amorphous In73Si13Mg14 by ML-DFT (r2SCAN) (remark: a learned potential made the glass; the modulus is about 15% above a fully relaxed glass's) → Young's modulus 43 GPa
LuLa$_3$O$_6$ in R$\bar{3}$, temperature: 300 by ML-DFT (r2SCAN) → r2SCAN-BTE orientationally averaged lattice thermal conductivity at 300 K in the isotopically pure limit 7 W/(m·K)